These calculated values have been blurred a little, so none is exact

{"compound": "monoclinic HfO2", "space_group": "P21/c", "system": "Sn on Hf's site next to W on Hf's site", "method": "approximate HSE06", "(+2/+1) level's depth below the conduction band minimum [eV]": 2.8}
{"compound": "α-Al2O3", "space_group": "R-3c", "system": "Ca on Al's site next to Y on Al's site", "method": "approximate HSE06", "(+1/0) level's depth below the conduction band minimum [eV]": 7.84}